Surrogate-model predictions for real and hypothetical materials.

When β-Al1.5Ga0.5O3/β-Al1.25In0.25Ga0.5O3 on β-Al0.75Ga1.25O3(010) is calculated with an ML model of a dielectric-dependent hybrid+SOC (remark: this method failed a lab check), the ΔEv (β-Al1.5Ga0.5O3 relative to β-Al1.25In0.25Ga0.5O3) is 0.00 eV.
We ran ML-r2SCAN+rVV10 on P0.73Lu0.16Zr0.06Ta0.05O2.31 glass (remark: a learned potential made the glass) and found that its Young's modulus is 59 GPa.
We ran ML-r2SCAN+rVV10 on monolayer BiOI on Pt(110) and found that its unrelaxed work of separation W_sep is 0.95 J m-2.
When 1L WSe2 supported on TaS2 is calculated with ML-r2SCAN+rVV10 with HSE06 band edges (remark: this method failed a lab check), the n-type SBH is 1.94 eV.
We ran an ML model of a learned potential on Si0.71Ca0.29O1.71 glass and found that its ρ_mass is 2.59 g/cm3.
When a (10-11)-oriented surface of CsS2Tm [R-3m] (from the bulk band edges) is calculated with ML-r2SCAN (remark: 4f levels left out), the valence band maximum below the vacuum level is 4.12 eV.
We ran ML-r2SCAN with hybrid band edges on GaN covered by a-Pr0.6P0.4O0.91N0.39 (remark: a learned potential made the glass; this method failed a lab check; 4f levels left out) and found that its electron barrier height is 1.88 eV.
When Br5Na4Tl [Immm] is calculated with ML-r2SCAN+rVV10, the conduction-band effective mass is 0.57 mₑ.
We ran ML-r2SCAN+rVV10 with HSE06 band edges on Pnma Ca2SiO4(010) on Fm-3m HfO2(111), fit 2 and found that its ΔEv (Ca2SiO4 relative to HfO2) is 0.05 eV.
We ran ML-r2SCAN+rVV10 with HSE06 band edges on the point defect I_{Te} in cinnabar-type HgTe (in the growth regime where the defect forms most readily) (remark: further charges may be stable) and found that its ΔHf (EF = E_VBM + Eg/2) is 0.60 eV.
When Ag2GaLuS4 [P1] is calculated with ML-HSE06, the ion-clamped dielectric constant is 5.90.
We ran ML-r2SCAN on lithium in silver at 800 K and found that its Gibbs free energy of grain boundary segregation is -0.09 eV.
When ordered Mg0.5Zn0.5S [I-42d] is calculated with ML-r2SCAN (remark: without LO-TO splitting), the top zone-centre optical mode is 355 cm⁻¹.
When Ba(110) on a scheelite-type CaMoO4(112) substrate is calculated with ML-r2SCAN+rVV10 (remark: this method failed a lab check), the work of separation (WoS) is 1.45 J m-2.
We ran ML-r2SCAN+D4 on a (0001)-oriented surface of Ag3Se3Y [P-31m] and found that its valence band maximum below the vacuum level is 5.52 eV.
We ran ML-r2SCAN with HSE06's shift on Ti0.42Nb0.36Zr0.22O2.18 glass (remark: a learned potential made the glass; this method failed a lab check) and found that its predicted Tauc optical gap is 4.14 eV.
We ran ML-HSE06+SOC on the junction between In0.1875Al0.8125As0.1875Sb0.8125 and AlSb (substrate: InAs(001)) (remark: this method failed a lab check) and found that its ΔEc (AlSb relative to In0.1875Al0.8125As0.1875Sb0.8125) is -0.01 eV.
We ran ML-HSE06 on Cu2F8GdK [I422] and found that its predicted electronic band gap is 5.44 eV.
When PtAl2 on 6H-SiC(000-1) is calculated with ML-r2SCAN, the interface energy per unit area is 1.87 J m-2.
We ran ML-HSE06 on a (010)-oriented surface of As3Bi3O12Te [Cm] (from the bulk band edges) and found that its valence band maximum below the vacuum level is 7.12 eV.
We ran ML-r2SCAN on CrPd8V2 [C2/m] and found that its predicted electronic band gap is 0.00 eV.
We ran ML-r2SCAN on a (001)-oriented surface of Al2W [Fddd] and found that its surface energy σ is 1.99 J m-2.
When a (100)-oriented surface of CaO3Sn [Pnma] (from the bulk band edges) is calculated with ML-HSE06, the valence band maximum below the vacuum level is 7.93 eV.
We ran ML-r2SCAN on O15P5Sn2 [Pc] (300 K) and found that its isotopically pure κph is 0.97 W m⁻¹ K⁻¹.
We ran ML-r2SCAN on Cu6Sc6Te11TiV [Pmmm] and found that its B0 is 67 GPa.
When AlNi3Sc2 [P63/mmc] is calculated with ML-r2SCAN, the predicted electronic band gap is 0.00 eV.
We ran ML-r2SCAN on amorphous Zn59Sn24Al17 oxide (remark: a learned potential made the glass) and found that its static k value is 13.0.
When Rb2Ac4I7Cl7 [P1] (at 300 K) is calculated with ML-r2SCAN+rVV10, the isotopically pure κph is 0.43 W m⁻¹ K⁻¹.
When IrMnNiO4 [P4322] is calculated with ML-r2SCAN+U, the predicted electronic band gap is 0.12 eV.
When a (0001)-oriented surface of CsCu3O2 [R-3m] is calculated with ML-r2SCAN+U+rVV10, the valence band maximum below the vacuum level is 2.19 eV.
When Ge0.15Si0.27Sb0.05S0.53 glass is calculated with ML-HSE06 (remark: a learned potential made the glass), the predicted band gap excluding tail states is 2.54 eV.
When FeKO4P [Cmcm] is calculated with ML-HSE06, the ion-clamped dielectric constant is 2.81.